a-Te19.87Nb10.73Zr0.95O68.45 was studied in ML-r²SCAN (remark: a learned potential made the glass), where its static dielectric constant equals 25.4.

Within ML-r²SCAN, a-Al23.3Si10.5Ba5.1O61.1 (remark: a learned potential made the glass) is found to have a static dielectric constant of 7.8.

a-Hf–Ge–O–N (24.2 at.% Hf, 14.2 at.% Ge, 30.8 at.% O and 30.8 at.% N) was studied in ML-r²SCAN (remark: a learned potential made the glass), where its static dielectric constant equals 19.3.

Within ML-r²SCAN, a-Ta20.4Ti9.6O70.1 (remark: a learned potential made the glass) is found to have a static dielectric constant of 21.8.

Within ML-r²SCAN, a-Ta14.9Hf8Nb6.8O70.3 (remark: a learned potential made the glass) is found to have a static dielectric constant of 18.7.

Within ML-r²SCAN, a-Nb–Si–Al–O–N (29.1 at.% Nb, 3.1 at.% Si, 2.1 at.% Al, 32.9 at.% O and 32.9 at.% N) (remark: a learned potential made the glass) is found to have a static dielectric constant of 27.8.

a-Nb14.4Ti11.7Ba7.3O66.6 was studied in ML-r²SCAN (remark: a learned potential made the glass), where its static dielectric constant equals 22.0.

Within ML-r²SCAN, a-Si–W–O–N (32.2 at.% Si, 5.7 at.% W, 23.6 at.% O and 38.5 at.% N) (remark: a learned potential made the glass) is found to have a static dielectric constant of 8.3.

Within ML-r²SCAN, amorphous Nb61Ti19Te14Ge6 oxide (remark: a learned potential made the glass) is found to have a static dielectric constant of 23.7.

Within ML-r²SCAN, a-GaGeSiTe (atomic ratio Ga:Ge:Si:Te = 7:27:18:48) (remark: a learned potential made the glass) is found to have a static dielectric constant of 18.5.

Within ML-r²SCAN, amorphous Zn44Sn39In9Zr8 oxide (remark: a learned potential made the glass) is found to have a static dielectric constant of 15.5.

Within ML-r²SCAN, amorphous Fe87Ir13 oxynitride with 28% N (remark: a learned potential made the glass) is found to have a static dielectric constant of 17.4.

a-Si–B–O–N (23 at.% Si, 13.5 at.% B, 57.8 at.% O and 5.7 at.% N) was studied in ML-r²SCAN (remark: a learned potential made the glass), where its static dielectric constant equals 3.86.

Within ML-r²SCAN, a-Hf22.5Al8Ti4.2O65.3 (remark: a learned potential made the glass) is found to have a static dielectric constant of 17.8.

Within ML-r²SCAN, a-YGeAs (atomic ratio Y:Ge:As = 45:49:6) (remark: a learned potential made the glass) is found to have a static dielectric constant of 18.8.

a-Zr22.4Sc13.1O64.5 was studied in ML-r²SCAN (remark: a learned potential made the glass), where its static dielectric constant equals 23.1.

amorphous N42Hf58 at 2.895 g/cm³ was studied in ML-r²SCAN (remark: a learned potential made the glass), where its static dielectric constant equals 16.8.

Within ML-r²SCAN, a-Hf14Ge12.3Si7O66.7 (remark: a learned potential made the glass) is found to have a static dielectric constant of 9.8.

a-Hf20.1Nb11.3O68.6 was studied in ML-r²SCAN (remark: a learned potential made the glass), where its static dielectric constant equals 20.3.

a-NbGeAsSe (atomic ratio Nb:Ge:As:Se = 22:21:28:29) was studied in ML-r²SCAN (remark: a learned potential made the glass), where its static dielectric constant equals 17.7.

Within ML-r²SCAN, a-Hf24.4Al7.9Ta2.1O65.7 (remark: a learned potential made the glass) is found to have a static dielectric constant of 17.1.

Within ML-r²SCAN, a-Hf26.8Al6.2Zr1.4O65.6 (remark: a learned potential made the glass) is found to have a static dielectric constant of 17.7.

amorphous Se81Zr14La5 oxide was studied in ML-r²SCAN (remark: a learned potential made the glass), where its static dielectric constant equals 10.8.

amorphous As12Ge18Sb10Te60 was studied in ML-r²SCAN (remark: a learned potential made the glass), where its static dielectric constant equals 29.3.